A fitted model's guesses for materials that may not exist (not simulated directly)

[an ML model of a dielectric-dependent hybrid + SOC] NaSbO3/LaAlxSc1−xO3 (x = 0.5) interface on KTa0.5Sb0.5O3(001) (remark: this method failed a lab check): VBO (NaSbO3 − LaAl0.5Sc0.5O3) = -0.56 eV